# Properties predicted by machine learning for materials that may not exist (not first-principles results)

Formula; Space group; Functional; Predicted band gap [eV]
Rb4Ba2Mo3WO16; Fdd2; ML-DFT-HSE06; 5.5
V2GaC; P63/mmc; ML-DFT-HSE06; 0.0
PtZr7W16O64; R3; ML-DFT-HSE06; 3.8
NaY2S3; P63/mmc; ML-DFT-HSE06; 0.0
C4H16CaBr2N8O4; P21/c; ML-DFT-HSE06; 6.2
Tl6Ga2H4Ru6O21; P-4m2; ML-DFT-HSE06; 0.9
Ac2Zn3CdGa6Au2; P4mm; ML-DFT-HSE06; 0.0
C22H22AlN8O4; P-1; ML-DFT-HSE06; 2.6